{"formula": "amorphous Se60Si40", "xc": "ML-r2SCAN with HSE06's shift", "remark": "a learned potential made the glass; this method failed a lab check", "predicted Tauc band gap [eV]": 2.4}
{"formula": "PbTaF7", "sg": "P21/m", "xc": "ML-r2SCAN0", "remark": "without LO-TO splitting", "top zone-centre optical mode [cm-1]": 696}
{"formula": "tetragonal B3O8Tc", "sg": "P-421m, tetragonal", "xc": "ML-r2SCAN+rVV10", "formation energy [eV atom⁻¹]": -2.0}
{"formula": "monoclinic TaON(100) with a M-LiTa3O8(010) overlayer", "xc": "ML-r2SCAN+rVV10 with HSE06 band edges", "VBO (LiTa3O8 relative to TaON) [eV]": -1.7}